- orthorhombic NiWO₄ (nickel tungstate) (Imma, No. 74), at T = 300 K: ML-r2SCAN+U lattice thermal conductivity 6.8 W/(m K)
- tetragonal Ga₄Pd₅Pt₄ (I4/m, No. 87): ML-DFT (r2SCAN) width of hyperbolic range 0.000 eV
- Rb3Na2CrHg3Br14 (P63/m): ML-r2SCAN+U shifted to the HSE06 gap estimated onset above band gap 0.198 eV
- orthorhombic CaLa₂S₄ (calcium lanthanum sulfide) (Pnma, No. 62): ML-DFT (r2SCAN) bulk over shear modulus 2.11
- trigonal Ge₂La₂Se₇ (P31m, No. 157): ML-DFT (r2SCAN) distance to the next valence band 0.048 eV
- Pa (110) [I4/mmm] grown on PtSn₂ (111) [Fm3̄m]: ML-r2SCAN+rVV10 contact potential -0.68 eV
- V₂C (110)–NiAl (110) interface: ML-r2SCAN+rVV10 (remark: this method failed a lab check) contact angle 36 degrees
- rhombohedral As₂Se₆Sn₃ (R3̄m, No. 166): ML-DFT (r2SCAN) r2SCAN gap without the coupling 0.14 eV
- orthorhombic CuLaPt (Cmcm, No. 63): ML-DFT (r2SCAN) reflectance (650 nm) 49.7 %
- cubic O₇Pb₂Sr₂ (Fd3̄m, No. 227): ML-DFT (r2SCAN) reflectance (dip in reflectance) 9.3 %
- AgSe2F (C2221), at 300 K: ML-r2SCAN+rVV10 lattice thermal diffusivity 0.317 mm²/s
- tetragonal La₅Si₂Sn (I4/mcm, No. 140): ML-DFT (r2SCAN) volume 30.6 Å³ per atom
- BaMo2O7 (Cmme): ML-hybrid DFT (HSE06) estimated least direct gap 3.55 eV
- tetragonal AgLa₂Rh₄Sn₃ (P4̄m2, No. 115): ML-DFT (r2SCAN) daylight through a 10 nm film 26.6 %
- BaCu6Sn2 (P4/mmm): ML-DFT (r2SCAN) interband ε2 (3 eV) 8.3
- tetragonal GaMo₂Pt₅V₅ (P4/mbm, No. 127): ML-DFT (r2SCAN) permittivity at 633 nm (ε2) 35.7
- orthorhombic Al₂BePd₃ (Cmmm, No. 65): ML-DFT (r2SCAN) absorption of a small sphere in water (400 to 700 nm) 38.8 μm²/μm³
- hexagonal Al₃AuCu₂Sc₃ (P6̄2m, No. 189): ML-DFT (r2SCAN) interband ε2 (0.5 eV) 32.3
- SrAu2Se2 (I41/amd): ML-r2SCAN + spin-orbit coupling valence spin splitting 0.00 meV
- tetragonal Bi₆La₅O₁₂S₅Se₈Sn₄ (P4/mmm, No. 123): ML-DFT (r2SCAN) interband ε2 (0.75 eV) 0.60
- cubic GeO₃Pd₂ (Fm3̄m, No. 225): ML-r2SCAN+rVV10 permittivity at 633 nm (ε1) 4.4
- Mg2RhCu3 (R-3m): ML-DFT (r2SCAN) universal anisotropy index 0.46
- BaTe (100) [Fm3̄m]/HgCdTe₂ (100) [P4̄m2] [zincblende (110)] heterojunction: ML-r2SCAN+rVV10 with HSE06 band edges conduction offset (film less substrate) 1.23 eV
- Ta3Ga6Ni3Ru (Cc), (010) surface: ML-DFT (r2SCAN) tensile surface stress averaged over directions 2.70 N/m
- trigonal AsBa₃Ge₂Pd₆ (P3̄m1, No. 164): ML-r2SCAN+rVV10 reflectance (650 nm) 43.0 %
- tetragonal GaLaSi₃ (I4mm, No. 107): ML-DFT (r2SCAN) colour CIELAB (L*) 82.2
- orthorhombic Ca₂Os₃P (Pmm2, No. 25): ML-DFT (r2SCAN) interband ε2 (0.5 eV) 37.0
- triclinic InO₈RbSSe (P1̄, No. 2): ML-DFT (r2SCAN) distance to the next valence band 0.023 eV
- HfTiNi2 (Pmmn): ML-DFT (r2SCAN) spin polarisation of current -3 %
- trigonal La₂RhSb (P3̄, No. 147): ML-DFT (r2SCAN) permittivity at 633 nm (ε2) 15.9
- Ba2Ni2Au15 (R-3m): ML-DFT (r2SCAN) estimated band gap with spin-orbit coupling 0.00 eV
- rhombohedral LaGaO₃ (lanthanum gallate) (R3̄c, No. 167), Al incorporated on the O sublattice, optimal growth conditions for forming the defect: ML-r2SCAN with HSE06 band edges (remark: further charges may be stable) formation energy with Fermi level at valence band top (charge 0) 6.74 eV